Estimates, from a fitted model

# ML-estimated fundamental band gap [electron-volts]; ML-estimated shear modulus [GPa]; ML-estimated polycrystalline bulk modulus [GPa]
Tl2Ag2SnO4: 2.14 15 42
FeTe1.5B0.5: 0.57 20 35
RbTa2PSe10: 1.44 10 19
Cd0.3Hg0.7SeSb0.01: 0.59 15 53
ordered InSb0.8P0.2: 0.24 24 52
SrCaGeSe4: 2.38 18 35
Ba2HoB2Br0.05Cl0.95Se6 (P21/m): 2.43 16 34
Zn0.8Cd3.2Co0.005SiS6: 2.95 21 51
Li3P0.1N0.9: 2.19 36 47
K1.98Rb0.02TiS3: 1.85 13 27
K0.99Tl0.01MnC3N3 (P21/c): 2.93 13 27
MgTl4P2O8: 3.77 19 39
ZrSe0.6S1.4: 1.51 25 38
CdSeH0.21Cl0.79: 2.58 13 36
Na0.85Li0.15Sb5O8: 3.09 19 35
RhPS: 1.38 110 170
Mg1.4Zn0.6GaAgS4: 3.17 22 65
Cu0.03Cs0.97YS2: 3.58 27 47
LaOPdSe: 1.18 35 90
KZn2BI2O3: 5.39 12 26
Li0.8Zn0.21Ge1.79Ga0.2N3 (Cmc21): 3.60 90 140
Ca(YSe2)2: 2.38 25 58
Cs4Ga2ZnFe2S9: 1.98 13 28
SrCrSe2F: 1.19 32 58
CdPd2Se3: 0.72 21 72
Na4.99K0.01InTe4: 2.10 8 20
BaLaAg3Te3Se: 1.24 19 41
In1.8Cu0.3Se2.7: 1.16 17 36
Sr3Al2N4: 2.95 53 100
Ag2.05Zn0.147Mn0.833Sn0.99Se4: 1.21 14 46
Ba3Co2P4S16: 2.48 15 31
KCdScSe3: 2.07 18 32